Estimates, from a fitted model

Columns: ML-estimated band gap [eV]; ML-estimated formation enthalpy [eV/atom]; ML-estimated volume per atom [Å³/atom]; ML-estimated Hill shear modulus [GPa]; ML-estimated Debye temperature [K]
Cs0.3K0.7GdHgSe3 [Cmcm] | 2.41, -1.37, 29.3, 16.2, 158
KBTe2 | 1.96, -0.40, 31.9, 7.9, 144
NaCu3Pb2S5 | 0.83, -0.49, 20.9, 18.7, 205
CsScCdSe3 [No. 63] | 2.14, -1.46, 29.3, 16.2, 180
Nb3TlV0.94Cr0.06Cl11 | 1.08, -1.50, 23.1, 15.5, 209
Sn0.5Si0.5AsSe | 1.24, -0.32, 25.0, 17.9, 212
Nb2ZnFe3O9 | 1.76, -2.21, 11.04, 55, 456
BaCs4I6 | 5.57, -1.89, 48.8, 6.6, 112